Q: What does ML-r2SCAN+rVV10 shifted to the HSE06 gap give for GePTe (Pbcn)?
A: The optical anisotropy Δn in the long-wavelength limit is 0.28.

Task: estimate the ML-r2SCAN+rVV10 shifted to the HSE06 gap result for YAgSe2 (P-421m).
Answer: optical anisotropy Δn in the long-wavelength limit 0.084

Task: estimate the ML-r2SCAN shifted to the HSE06 gap result for Ba5NbN5 (Pbcm).
Answer: optical anisotropy Δn in the long-wavelength limit 0.036

Q: What does ML-r2SCAN+U+rVV10 shifted to the HSE06 gap give for BaMn2Br2Cl4F2 (Cmc21)?
A: The optical anisotropy Δn in the long-wavelength limit is 0.40.

Q: What does ML-r2SCAN+rVV10 shifted to the HSE06 gap give for S10H10F2O6 (C2/m)?
A: The optical anisotropy Δn in the long-wavelength limit is 0.29.

Task: estimate the ML-r2SCAN+rVV10 shifted to the HSE06 gap result for C26H36N2O4 (P-1).
Answer: optical anisotropy Δn in the long-wavelength limit 0.32

Q: What does ML-r2SCAN shifted to the HSE06 gap give for Li8BeZn3H16 (Pnma)?
A: The optical anisotropy Δn in the long-wavelength limit is 0.0204.

Task: estimate the ML-r2SCAN+U shifted to the HSE06 gap result for Y3Mn(SeO3)4 (P-1).
Answer: optical anisotropy Δn in the long-wavelength limit 0.100